## Ba₃Si₆O₉N₄ (P3)
ML-r2SCAN results
largest longitudinal component of the piezoelectric stress tensor in any direction: 0.25 C m⁻²

## Ga₄SrO₇ (Pmn2₁)
ML-r2SCAN results
largest longitudinal component of the piezoelectric stress tensor in any direction: 1.93 C m⁻²

## AgCa₃N₄F₁₂ (C2)
ML-r2SCAN and HSE06 results
largest longitudinal component of the piezoelectric stress tensor in any direction: 0.21 C m⁻²

## Zn₂BaGe₂O₇ (Imm2)
ML-r2SCAN results
largest longitudinal component of the piezoelectric stress tensor in any direction: 0.74 C m⁻²

## RbClO3 (R3m)
ML-r2SCAN results
largest longitudinal component of the piezoelectric stress tensor in any direction: 0.32 C m⁻²

## MgSc4TeO10 (P1)
ML-r2SCAN results
largest longitudinal component of the piezoelectric stress tensor in any direction: 0.50 C m⁻²

## MnTa₂Zr₂Ca₇O₁₆ (I4mm)
ML-r2SCAN+U and PBEsol+U results
largest longitudinal component of the piezoelectric stress tensor in any direction: 1.12 C m⁻²

## AlIr₂Ta₂Sb (I-42d)
ML-r2SCAN results
largest longitudinal component of the piezoelectric stress tensor in any direction: 0.54 C m⁻²

## BeCuSe₂ (P-4m2)
ML-r2SCAN results
largest longitudinal component of the piezoelectric stress tensor in any direction: 0.21 C m⁻²

## Ag2HgSiOS3 (Cm)
ML-r2SCAN results
largest longitudinal component of the piezoelectric stress tensor in any direction: 0.68 C m⁻²

## TiCdAg₂S₄ (I-4)
ML-r2SCAN results
largest longitudinal component of the piezoelectric stress tensor in any direction: 0.30 C m⁻²

## potassium iodate (R3m)
ML-r2SCAN results
largest longitudinal component of the piezoelectric stress tensor in any direction: 1.28 C m⁻²

## Ni₄AsP₇Se₃S₂₁ (C2)
ML-r2SCAN+rVV10 and r2SCAN results
largest longitudinal component of the piezoelectric stress tensor in any direction: 0.13 C m⁻²

## TiCu4PdO8 (P1)
ML-r2SCAN results
largest longitudinal component of the piezoelectric stress tensor in any direction: 0.95 C m⁻²

## ZnGe3As3P (P21)
ML-r2SCAN results
largest longitudinal component of the piezoelectric stress tensor in any direction: 0.18 C m⁻²

## Ag₃SO₄F (P-43m)
ML-r2SCAN results
largest longitudinal component of the piezoelectric stress tensor in any direction: 0.60 C m⁻²